Approximate values from a learned model for possibly hypothetical materials (not first-principles results).

According to ML-r2SCAN with HSE06's shift, amorphous Fe49La47Y4 oxide (remark: a learned potential made the glass; this method failed a lab check) has a predicted Tauc optical gap of 4.4 eV. At the ML-r2SCAN with HSE06's shift level, glassy 74ZnO–10.5Ga₂O₃–15.5WO₃ (mol%) (remark: a learned potential made the glass; this method failed a lab check) shows a predicted Tauc optical gap of 3.4 eV. According to ML-r2SCAN with HSE06's shift, glassy 79SiO₂–21ZnO (mol%) (remark: a learned potential made the glass; this method failed a lab check) has a predicted Tauc optical gap of 5.1 eV. At the ML-r2SCAN with HSE06's shift level, glassy Ge₂₄Sn₁₆Ag₉Te₅₁ (remark: a learned potential made the glass; this method failed a lab check) shows a predicted Tauc optical gap of 0.4 eV. At the ML-r2SCAN with HSE06's shift level, glassy 60.1TiO₂–24.5La₂O₃–15.4Al₂O₃ (mol%) (remark: a learned potential made the glass; this method failed a lab check) shows a predicted Tauc optical gap of 4.5 eV. According to ML-r2SCAN with HSE06's shift, amorphous Ge14Sb7Si6Te73 (remark: a learned potential made the glass; this method failed a lab check) has a predicted Tauc optical gap of 0.7 eV. According to ML-r2SCAN with HSE06's shift, glassy Si₀.₆₁Zr₀.₁₆B₀.₁₄La₀.₀₉O₁.₅₉N₀.₁₉₇ (remark: a learned potential made the glass; this method failed a lab check) has a predicted Tauc optical gap of 5.1 eV. According to ML-r2SCAN with HSE06's shift, glassy 56CaO–44SiO₂ (mol%) (remark: a learned potential made the glass; this method failed a lab check) has a predicted Tauc optical gap of 6.1 eV. According to ML-r2SCAN with HSE06's shift, glassy Zr₀.₇₇Al₀.₂₃O₀.₂₅₅N₁.₀₈₇ (remark: a learned potential made the glass; this method failed a lab check) has a predicted Tauc optical gap of 2.8 eV. At the ML-r2SCAN with HSE06's shift level, glassy 85.2Ta₂O₅–14.8SiO₂ (mol%) (remark: a learned potential made the glass; this method failed a lab check) shows a predicted Tauc optical gap of 4.7 eV. At the ML-r2SCAN with HSE06's shift level, glassy 24.2Nb₂O₅–43.5TiO₂–32.3SiO₂ (mol%) (remark: a learned potential made the glass; this method failed a lab check) shows a predicted Tauc optical gap of 4.3 eV. At the ML-r2SCAN with HSE06's shift level, glassy Ge₂₃As₁₀S₆₇ (remark: a learned potential made the glass; this method failed a lab check) shows a predicted Tauc optical gap of 2.4 eV. According to ML-r2SCAN with HSE06's shift, glassy Ga₂₇Te₇₃ (remark: a learned potential made the glass; this method failed a lab check) has a predicted Tauc optical gap of 0.7 eV. At the ML-r2SCAN with HSE06's shift level, amorphous Ge60Al23Fe17 oxide (remark: a learned potential made the glass; this method failed a lab check) shows a predicted Tauc optical gap of 4.4 eV. At the ML-r2SCAN with HSE06's shift level, glassy Sb₃₇Sn₈Ge₁₈Te₃₇ (remark: a learned potential made the glass; this method failed a lab check) shows a predicted Tauc optical gap of 0.3 eV. At the ML-r2SCAN with HSE06's shift level, melt-quenched amorphous Hf₃₁Sn₆₉ (remark: a learned potential made the glass; this method failed a lab check) shows a predicted Tauc optical gap of 1.8 eV.